Estimates, from a fitted model

# ML-estimated characteristic Debye temperature [K]; ML-estimated bulk modulus K [GPa]; ML-estimated maximum zone-centre phonon frequency [cm-1]
PbCd | 95.4, 38.3, 87.4
Zr4GaS8 | 308, 74, 398
YbPPt | 227, 139, 295
SnMgP2 | 346, 63, 370
LiSiPt | 281, 124, 483
K7C3 | 175, 12.4, 821
HoBRu | 308, 140, 625
Ga2B2Pd | 410, 139, 725